Calculated results with some random noise added

Compound & Symmetry & System & Method & Result \\
\hline
polar orthorhombic HfO2 & Pca21 & Zr_Hf substitution beside Si substituting for Hf & approximate HSE06 & energy gain upon Si_Hf(-2) + Zr_Hf(0) → Si_Hf–Zr_Hf(-2) 0.06 eV \\
α-Al2O3 & R-3c & calcium on the aluminum site & approximate HSE06 & transition level for +1/0 relative to the VBM 0.46 eV \\